Machine-learning estimates, not calculations

{"compound": "cubic C", "space_group": "Fd-3m, no. 227", "system": "iron-chromium pair (Fe_i–Cr_i)", "method": "estimated hybrid DFT (HSE06)", "pairing energy for Cr_i (q = -1) + Fe_i (q = 0) → (Cr_i–Fe_i) (q = -1) (positive if bound) [eV]": 2.68}
{"compound": "β-Ga2O3", "system": "sulfur-boron pair (S_O–B_Ga)", "method": "ML-predicted hybrid DFT (HSE06)", "remark": "shallow levels aren't counted", "(+2/0) CTL above the VBM [eV]": 1.75}
{"compound": "α-Al2O3", "space_group": "R-3c, no. 167", "system": "lithium-iron pair (Li_Al–Fe_Al)", "method": "surrogate hybrid DFT (HSE06)", "remark": "shallow levels aren't counted", "(-1/-2) CTL above the VBM [eV]": 2.14}
{"compound": "4H-SiC", "space_group": "P6_3mc, no. 186", "system": "zirconium-germanium pair (Zr_C–Ge_C)", "method": "surrogate hybrid DFT (HSE06)", "pairing energy for n-type limit, EF = Ec (positive if bound) [eV]": -0.03}
{"compound": "Ge", "space_group": "Fd-3m", "system": "Sr migration by the interstitial mechanism, diamond-cubic, charge +2", "method": "estimated hybrid DFT (HSE06)", "migration barrier [eV]": 1.47}
{"compound": "polar orthorhombic HfO2", "space_group": "Pca2_1, no. 29", "system": "copper-sodium pair (Cu_i–Na_Hf)", "method": "estimated hybrid DFT (HSE06)", "pairing energy for Na_Hf (q = -3) + Cu_i (q = -1) → (Na_Hf–Cu_i) (q = -4) (positive if bound) [eV]": 0.2}
{"compound": "monoclinic ordered Hf0.5Zr0.5O2", "space_group": "Pc, no. 7", "system": "phosphorus-manganese pair (P_Hf–Mn_Zr), ordered alloy", "method": "ML-predicted hybrid DFT (HSE06)", "pairing energy for EF = Ev + Eg/2 (positive if bound) [eV]": 0.71}
{"compound": "ZnO", "system": "fluorine-calcium pair (F_O–Ca_Zn)", "method": "ML-hybrid DFT (HSE06)", "pairing energy for p-type limit, EF = Ev (positive if bound) [eV]": 0.21}
{"compound": "monoclinic ZrO2", "space_group": "P21/c", "system": "Ba on Zr's site next to N on O's site", "method": "ML-estimated hybrid DFT (HSE06)", "remark": "shallow levels aren't counted", "(+3/+2) CTL above the VBM [eV]": 1.51}
{"compound": "Si", "system": "chromium-arsenic pair (Cr_i–As_Si)", "method": "ML-predicted hybrid DFT (HSE06)", "pairing energy for As_Si (q = +1) + Cr_i (q = 0) → (As_Si–Cr_i) (q = +1) (positive if bound) [eV]": 0.11}
{"compound": "AlN", "system": "lanthanum-carbon pair (La_Al–C_N)", "method": "ML-hybrid DFT (HSE06)", "remark": "shallow levels aren't counted", "(+5/+4) CTL above the VBM [eV]": 0.12}
{"compound": "SiGe", "space_group": "F-43m", "system": "La migration by the interstitial mechanism, ordered zinc-blende, charge +1", "method": "estimated hybrid DFT (HSE06)", "migration barrier [eV]": 1.84}
{"compound": "α-quartz SiO2", "space_group": "P3221", "system": "Fe on Si's site next to interstitial Cu", "method": "ML-estimated hybrid DFT (HSE06)", "remark": "shallow levels aren't counted", "(+1/0) CTL above the VBM [eV]": 2.66}
{"compound": "h-BN", "space_group": "P63/mmc", "system": "Cd on B's site next to Cl on N's site", "method": "ML-predicted hybrid DFT (HSE06)", "pairing energy for neutral pair from neutral constituents (positive if bound) [eV]": 4.67}
{"compound": "GaN", "system": "diffusion of gallium-site zirconium via gallium vacancies, 2- charge state", "method": "ML-estimated DFT (r2SCAN)", "migration barrier [eV]": 2.37}
{"compound": "hexagonal La2O3", "space_group": "P-3m1", "system": "N on O's site next to Si on La's site", "method": "ML-estimated hybrid DFT (HSE06)", "pairing energy for n-type limit, EF = Ec (positive if bound) [eV]": 0.38}